BaAgScS3 in Cmcm / ML-r2SCAN meta-GGA / shear modulus of elasticity: 30.4 GPa
Sc2Re3Si in P6_3/mmc, no. 194 / ML-r2SCAN meta-GGA / shear modulus of elasticity: 95 GPa
Mg6V7P9O40 in Cmc2_1, no. 36 / ML-r²SCAN+U / shear modulus of elasticity: 67 GPa
NbInSn in Cmce, no. 64 / ML-r2SCAN meta-GGA / shear modulus of elasticity: 48.8 GPa
Y6CuTe2 in P-62m, no. 189 / ML-r²SCAN+rVV10 / shear modulus of elasticity: 34.7 GPa
Mg2V2O7 in C2/m / ML-r2SCAN meta-GGA / shear modulus of elasticity: 45.5 GPa
AuGa in Pnma / ML-DFT-LDA / shear modulus of elasticity: 31.4 GPa
Al2SiO5 in Cc, no. 9 / ML-r2SCAN meta-GGA / shear modulus of elasticity: 133 GPa